Machine-learning estimates, not calculations

[estimated r2SCAN+rVV10] ZnWO₄(110) with a Ta(100) overlayer (remark: this method failed a lab check: work of separation): work of separation per unit area = 3.47 J/m^2
[estimated r2SCAN+rVV10] Fm-3m Rh(111) on Fm-3m BaS(100) (remark: this method failed a lab check: work of separation): work of separation per unit area = 1.38 J/m^2